Estimates, from a fitted model

ML-estimated formation enthalpy per atom [eV/atom]:
Cr4Mg2Rb2O15 | -2.06
HfPd4 | -0.69
SbTeCl | -0.45
Pd3CaS7 | -0.64
TbBa2AsO6 | -2.99
K2LiYBr2F16 | -2.18
Ca2Na6Ge2Se9 | -1.23
Co2O3 | -1.27
Be2BCl7 | -1.48
CuI2 | -0.23
NaH2BrO | -1.36
CaNbF7 | -3.58
ZrF2 | -3.28
SmO2 | -3.27
AlGe2NaO6 | -2.42
Bi2Se1.9S1.1 [R-3m] | -0.32
LiBr0.28Cl0.72 [Fm-3m] | -2.03
Na2PtF6 | -2.27
Cu4KCl9 | -0.97
NiFeV2 | -0.17
TiSiSe | -0.97
Co0.75Ni0.25S0.963 [P4/nmm] | -0.51
Fe2Se3 | -0.35
RuMnO3 | -1.53